Ge6H14N8NiO2 (P21/c) was studied in ML-r2SCAN+rVV10 shifted to the HSE06 gap, where its ideal PCE at 0.5 μm absorber thickness (direct transitions only) equals 0.7 %.

Within ML-r2SCAN+U, Ra3SrCo4Os4O24 (P312) is found to have a predicted smallest direct gap of 0.59 eV.

Mn3Co3Au2 (R3m) was studied in ML-r2SCAN meta-GGA, where its reflectance at the dip equals 49.3 %.

K1 Se2 Sm1 (R-3m) (absolute temperature 300 K) was studied in ML-r2SCAN+rVV10, where its median vg of heat-carrying phonons equals 1.84 km/s.

Within ML-r2SCAN+rVV10 and r2SCAN, Cl1 Na1 (P21) is found to have a max. longitudinal piezo voltage constant g of 143 mV m/N.

Within ML-r2SCAN meta-GGA, Hf1 Mn5 Ta4 (P4/mmm) is found to have a 633 nm reflectance of 56.3 %.

Within ML-r2SCAN with HSE06 band edges, a ScPd3 contact to AlGaSb2(001) (remark: this method failed a lab check) is found to have a φBp of 0.40 eV.

Within ML-r2SCAN+rVV10, Be4 Cu3 Ga4 Se12 V1 (Pbcn) is found to have a density of states effective mass for electrons of 1.89 m_e.

Within ML-r2SCAN meta-GGA, Ca1 In4 Zn2 (R-3m) is found to have a second-order elastic constant C11 of 66 GPa.

ordered Cs0.25K1.75Te0.375S2.625 (Ama2) (absolute temperature 300 K) was studied in ML-r2SCAN+rVV10, where its coherence contribution to lattice thermal conductivity in percent equals 37.6.

Within ML-r2SCAN meta-GGA, Ag1 Te8 (Cmmm) is found to have a 550 nm reflectance of 82.5 %.

Pd4S(001) on Ni3S2(10-11) was studied in ML-r2SCAN+rVV10, where its work function difference (Pd4S minus Ni3S2) equals 0.04 eV.

InCrO3 (Cmc21) was studied in ML-r2SCAN+rVV10, where its linear pressure coefficient of Eg equals 7 meV/GPa.

Cu1 Ir3 Zr2 (P4/mmm) was studied in ML-r2SCAN meta-GGA, where its imaginary dielectric function ε2 (interband only) at 1.5 eV equals 26.3.

Ca2 Pt5 Zn5 (Pmmm) was studied in ML-r2SCAN meta-GGA, where its imaginary dielectric function ε2 (interband only) at 0.75 eV equals 43.5.

Within ML-r2SCAN+U, F1 Ni1 O3 Sr2 (I4mm) is found to have a spin polarization at the Fermi level of 100 %.

Ge2CoMnS4 (Fddd) was studied in ML-r2SCAN+rVV10, where its current spin polarization equals 27 %.

Se on W's site in WSeS (P-3m1) was studied in ML-DD-RSH-CAM (remark: further charges may be stable), where its (0/-) acceptor level below the conduction band equals 0.61 eV.

C3 Hf4 P1 (R-3m) was studied in ML-r2SCAN meta-GGA, where its E_form (SOC) equals -1.15 eV atom⁻¹.

Within ML-r2SCAN+rVV10, Cs1 Mg1 Se3 Y1 (Cmcm) is found to have a phonon band centre of 139 cm⁻¹.

Within ML-r2SCAN shifted to the HSE06 gap, S6 Sc1 Sr2 U1 (P21/c) is found to have a predicted absorption edge offset above Eg of 0.440 eV.

O5 P1 V1 (Pnma) (absolute temperature 300 K) was studied in ML-r2SCAN meta-GGA, where its median MFP of heat-carrying phonons equals 16.9 nm.

Within ML-r2SCAN + spin-orbit coupling, Cs4Hg5Br12 (Cc) is found to have an Eg (r2SCAN+SOC) of 2.12 eV.

Within ML-r2SCAN+U, Ba8 Co4 In3 O24 Pt1 (P2/m) is found to have a N(EF) including spin-orbit coupling of 0.252 per eV per atom.